# A fitted model's guesses for possibly hypothetical materials

Al<sub>4</sub>GaPd<sub>3</sub>Sr<sub>2</sub> (P-4m2, tetragonal); ML-DFT-r2SCAN; imaginary part of the dielectric constant due to interband transitions at 5 eV 5.10
BaZn (R-3m, rhombohedral); ML-r2SCAN+rVV10; imaginary part of the dielectric constant due to interband transitions at 5 eV 2.72
L10 MnPt; ML-DFT-r2SCAN; imaginary part of the dielectric constant due to interband transitions at 5 eV 6.91
As<sub>4</sub>Hg<sub>3</sub>N<sub>4</sub>Sc<sub>4</sub>Sr<sub>3</sub> (P1, triclinic); ML-r2SCAN+rVV10; imaginary part of the dielectric constant due to interband transitions at 5 eV 8.13
Th2BiAs (R3); ML-DFT-r2SCAN; imaginary part of the dielectric constant due to interband transitions at 5 eV 10.5
Al<sub>5</sub>PdSr (P4/mmm, tetragonal); ML-DFT-r2SCAN; imaginary part of the dielectric constant due to interband transitions at 5 eV 5.41
Sc4InGa6Pt16 (C2/m); ML-DFT-r2SCAN; imaginary part of the dielectric constant due to interband transitions at 5 eV 8.45
Nb<sub>2</sub>PtS<sub>5</sub> (Cmcm, orthorhombic); ML-r2SCAN+rVV10; imaginary part of the dielectric constant due to interband transitions at 5 eV 8.6